Formula & Symmetry & Method & Fermi-level density of states [per eV per atom] \\
\hline
Dy$_4$Y$_6$S$_5$I$_4$Cl$_6$ & #166 & ML-r2SCAN & 0.285 \\